Properties predicted by machine learning for known or invented materials

| Crystal | Theory | Remark | Valence offset (film less substrate) [eV] |
|---|---|---|---|
| SiO$_2$ (100) [I$\bar{4}$2d] covered by BaCu$_2$S$_2$ (001) | ML-r2SCAN+rVV10 with HSE06 band edges | - | 4.50 |
| BaO (100) covered by LaGaO$_3$ (100) | ML-r2SCAN+rVV10 with HSE06 band edges | - | -1.82 |
| Nb$_2$O$_5$ (100) covered by rhombohedral BaTiO$_3$ (11$\bar{2}$0) | ML-r2SCAN+rVV10 with HSE06 band edges | - | -0.03 |
| Fm-3m CaSe(100) on P-3m1 HfSe2(0001) | ML-r2SCAN+rVV10 with HSE06 band edges | - | 0.58 |
| BaSnO$_3$ (100) covered by CdTe (110) | ML-r2SCAN+rVV10 with HSE06 band edges | - | 2.24 |
| MgO (100) covered by RbTbSe$_2$ (10$\bar{1}$1) | ML-r2SCAN+rVV10 with HSE06 band edges | 4f levels left out | 0.99 |
| Fm-3m SnTe(110) on P-4m2 InGaP2(112) [zincblende (110)] | ML-r2SCAN+rVV10 with HSE06 band edges | - | 0.86 |
| P31c Si3N4(10-10) on I-42d AgGaTe2(101) | ML-r2SCAN+rVV10 with HSE06 band edges | - | -1.68 |